LiBa2ReN4 (P21/m), point defect Gd_Ba, growth conditions giving the lowest defect formation energy by ML-r2SCAN with HSE06 band edges (remark: further charges may be stable) → defect formation energy at the valence band maximum (q = +1) -1.6 eV
CdZnSe2 (Pmn21), point defect H_i, growth conditions giving the lowest defect formation energy by ML-r2SCAN+rVV10 with HSE06 band edges (remark: further charges may be stable) → defect formation energy at the valence band maximum (q = +1) 0.7 eV
chalcopyrite-ordered Ga2SbAs, point defect H_i, growth conditions giving the lowest defect formation energy by ML-r2SCAN+rVV10 with HSE06 band edges (remark: further charges may be stable) → defect formation energy at the valence band maximum (q = +1) 1.6 eV
TiSiO4 (Cmmm), vanadium incorporated on the Ti sublattice, growth conditions giving the lowest defect formation energy by ML-r2SCAN with HSE06 band edges (remark: further charges may be stable) → defect formation energy at the valence band maximum (q = +1) -1.7 eV
Zn5Se4S (R3m), point defect Al_Zn, growth conditions giving the lowest defect formation energy by ML-r2SCAN with HSE06 band edges (remark: further charges may be stable) → defect formation energy at the valence band maximum (q = +1) -1.4 eV
SnSe2 (P-3m1), point defect H_i, growth conditions giving the lowest defect formation energy by ML-r2SCAN+rVV10 with HSE06 band edges (remark: further charges may be stable) → defect formation energy at the valence band maximum (q = +1) 0.1 eV
La3AgSiS7 (P63), point defect P_Si, growth conditions giving the lowest defect formation energy by ML-r2SCAN with HSE06 band edges (remark: further charges may be stable) → defect formation energy at the valence band maximum (q = +1) -1.5 eV
Sc2U3O12 (Pbcn), point defect Sc_U, growth conditions giving the lowest defect formation energy by ML-r2SCAN with HSE06 band edges (remark: further charges may be stable) → defect formation energy at the valence band maximum (q = +1) 3.9 eV